Rough figures, taken from calculations and perturbed at random.

The entry for the Al–vacancy pair moving on the Zn sublattice in zinc-blende ZnSe (q=-1) records the approximate hybrid DFT (HSE06) highest saddle-point energy for solute jumps as 1.6 eV.
Next is Mg migration by the vacancy mechanism in ZnS (F-43m, zinc-blende, on Zn's site, paired with a vacancy of Zn, charge -2), where approximate DFT (r2SCAN) puts the highest saddle-point energy for solute jumps at 0.48 eV.
If you need the highest saddle-point energy for solute jumps for the Cl–vacancy pair moving on the O sublattice in θ-aluminum(III) oxide (q=+1) (remark: At the highest saddle the closed shell isn't the lowest electronic state), approximate hybrid DFT (HSE06) gives 3.50 eV.
The approximate DFT (r2SCAN) data give the highest saddle-point energy for solute jumps for the Re–vacancy pair moving on the Mo sublattice in bcc molybdenum as 2.14 eV.
Turning to the Ge–vacancy pair moving on the Sc sublattice in bixbyite scandium sesquioxide (q=-2), the approximate hybrid DFT (HSE06) highest saddle-point energy for solute jumps amounts to about 1.76 eV.
For the highest saddle-point energy for solute jumps for N migration by the vacancy mechanism in C (Fd-3m, diamond-cubic, on C's site, paired with a vacancy of C, charge -1, unpaired electrons: 2) (remark: If the spin changes on the way, to 0 unpaired electrons, the barrier in r2SCAN could be as low as 5.76 eV; If the spin changes on the way, to 0 unpaired electrons, the barrier in HSE06 could be as low as 6.05 eV, or lower if opposite spins part), the approximate DFT (r2SCAN) value is 4.43 eV.
According to approximate DFT (r2SCAN), the highest saddle-point energy for solute jumps for Cl migration by the vacancy mechanism in Y2O3 (Ia-3, bixbyite, on O's site, paired with a vacancy of O, charge +3) equals 1.48 eV.
We consider the Si–vacancy pair moving on the Ge sublattice in diamond-cubic germanium (q=-2, unpaired electrons: 2) (remark: The lowest form has the vacancy as far from the guest as the definition allows, so they may repel, and be kept together only by the definition; At the lowest form or the saddle a carrier is only weakly bound, and spreads over much of the supercell; If the spin changes on the way, to 0 unpaired electrons, the barrier in r2SCAN could be as low as 0.39 eV; If the spin changes on the way, to 0 unpaired electrons, the barrier in HSE06 could be as low as 0.41 eV), for which the approximate DFT (r2SCAN) highest saddle-point energy for solute jumps is 0.44 eV.
Property: highest saddle-point energy for solute jumps; system: Sb migration by the vacancy mechanism in SiC (F-43m, 3C, on Si's site, paired with a vacancy of Si, charge +1, unpaired electrons: 2); approximate DFT (r2SCAN) value: about 5.30 eV.
This section concerns the Zn–vacancy pair moving on the Au sublattice in fcc gold, whose highest saddle-point energy for solute jumps in approximate DFT (r2SCAN) is 0.6 eV.
Note on the Bi–vacancy pair moving on the Si sublattice in 3C-carborundum (q=0, unpaired electrons: 1) (remark: The lowest form's or the saddle's largest moves, in the smaller cell and then in HSE06, add up to over 0.8 Å, so HSE06's value is less sure): highest saddle-point energy for solute jumps with approximate hybrid DFT (HSE06) is about 5.1 eV.
The approximate DFT (r2SCAN) functional places the highest saddle-point energy for solute jumps for the In–vacancy pair moving on the Zn sublattice in zinc-blende ZnTe (q=-1) at about 0.96 eV.
Note on Ta migration by the vacancy mechanism in TiN (Fm-3m, rock-salt, on Ti's site, paired with a vacancy of Ti): highest saddle-point energy for solute jumps with approximate DFT (r2SCAN) is about 4.7 eV.
When Ga migration by the vacancy mechanism in Si (Fd-3m, diamond-cubic, on Si's site, paired with a vacancy of Si, charge -1, unpaired electrons: 2) is treated with approximate hybrid DFT (HSE06), the highest saddle-point energy for solute jumps is 0.3 eV.
At the approximate DFT (r2SCAN) level, the highest saddle-point energy for solute jumps for the N–vacancy pair moving on the C sublattice in 3C-carborundum (q=+2, unpaired electrons: 1) is 4.18 eV.
In the approximate hybrid DFT (HSE06) description of the Ge–vacancy pair moving on the La sublattice in hexagonal lanthanum sesquioxide (q=-2) (remark: The lowest form's or the saddle's largest moves, in the smaller cell and then in HSE06, add up to over 0.8 Å, so HSE06's value is less sure), the highest saddle-point energy for solute jumps is 2.37 eV.
Estimated highest saddle-point energy for solute jumps for the B–vacancy pair moving on the In sublattice in zinc-blende indium monophosphide (q=-3) (approximate hybrid DFT (HSE06)): 2.48 eV.
Evaluating the highest saddle-point energy for solute jumps for the Sc–vacancy pair moving on the Zn sublattice in zinc-blende ZnTe (q=-1) with approximate DFT (r2SCAN) gives 0.6 eV.
